Wherever a method is named below, the value is a machine-learned estimate of what it would give, not a calculation or measurement. Some random noise has been added.

Modelling an interface between Gd₃Si₅ and SiGe(110) containing the Pt_i defect (remark: an idealized interface) with estimated DFT (r2SCAN), one finds that the interface segregation energy is -3.44 eV.
For the segregation energy per dopant atom for a substitutional Sn atom at the buried interface of Ti₃Ir (relaxed from COD 1537950)-covered Si(110) (remark: an idealized interface), the estimated DFT (r2SCAN) value is -0.44 eV.
When the Ga_Si substitutional defect at the junction of ScPd₃ and Si(001) (remark: an idealized interface) is treated with estimated DFT (r2SCAN), the segregation energy (dopant energy at the best interface site minus that inside the semiconductor) is -0.59 eV.
The estimated DFT (r2SCAN) value of the interfacial segregation energy (energy at the preferred interface site, taking the semiconductor interior as zero) for the La₅Si₃/Si(001) heterointerface hosting B on a host lattice site (remark: an idealized interface) is about -0.7 eV.
In the estimated DFT (r2SCAN) description of an extra Ni atom between lattice sites at the RhGe/Ge(001) interface (remark: an idealized interface), the segregation energy (minimum dopant energy over interface sites minus its energy within the semiconductor) is -1.97 eV.
The short answer is that the estimated DFT (r2SCAN) energy of segregation (dopant at the optimal interface site minus dopant in the semiconductor) for substitutional As on the Si site at the TaRu/Si(111) interface (remark: an idealized interface) is about -0.63 eV.
The short answer is that the estimated DFT (r2SCAN) segregation energy (minimum dopant energy over interface sites minus its energy within the semiconductor) for one Ru atom in an interstitial position at the interface of Ge(110) with an overlayer of MoSi₂ (remark: an idealized interface) is -2.57 eV.
Our estimated DFT (r2SCAN) estimate of the segregation energy (best interface site versus semiconductor bulk, negative values favour pile-up) for a substitutional C atom at the boundary between Si(110) and a film of PdSn₃ (remark: an idealized interface) is about -0.6 eV.
The entry for Se on the Si sublattice at the interface between AuAl₂ and Si(001) (remark: an idealized interface) records the estimated DFT (r2SCAN) segregation energy per atom (most stable interface position minus a position inside the semiconductor) as -2.18 eV.
System: the Co_i defect at the interface of SiGe(001) with an overlayer of La₅Si₃ (remark: an idealized interface); functional: estimated DFT (r2SCAN); segregation energy per atom (most stable interface position minus a position inside the semiconductor): about -2.44 eV.
For the WGe₂ (MoSi2 type)/Si(111) interface with Li at an interstitial site (remark: an idealized interface), the estimated DFT (r2SCAN) interface segregation energy (referenced to the dopant inside the semiconductor, negative if the best interface site attracts it) is -0.4 eV.
